ML-DFT-r2SCAN gives Ba4Ca4Nb4TeMoO24 (P2_1) (300 K) an isotopically pure lattice thermal conductivity of 1.27 W/(m K).
ML-r²SCAN+rVV10 gives Ge6W8Si3As6Te5Se2S15 (P3) a mean lattice thermal conductivity with one isotope of each element at 300 K by the Boltzmann equation in r2SCAN of 30.6 W/(m K).
ML-r²SCAN+U gives SiRh2SrO6 (P-1) (300 K) an isotopically pure lattice thermal conductivity of 8.2 W/(m K).
ML-DFT-r2SCAN gives Pr5Si3N9 (R3) (temperature: 300) a mean lattice thermal conductivity with one isotope of each element at 300 K by the Boltzmann equation in r2SCAN of 1.95 W/(m K).
ML-DFT-r2SCAN gives platinum disulfide (P2_1/c) (300 K) an isotopically pure lattice thermal conductivity of 53 W/(m K).
ML-r²SCAN+rVV10 predicts that Rb2Te5 (Cmcm) (300 K) has an isotopically pure lattice thermal conductivity of 0.57 W/(m K).
ML-DFT-r2SCAN gives Bi2ZrO4Se (P4/mmm) (temperature: 300) a mean lattice thermal conductivity with one isotope of each element at 300 K by the Boltzmann equation in r2SCAN of 4.7 W/(m K).
ML-DFT-r2SCAN predicts that Na26ScNb7O32 (P1) (300 K) has an isotopically pure lattice thermal conductivity of 2.12 W/(m K).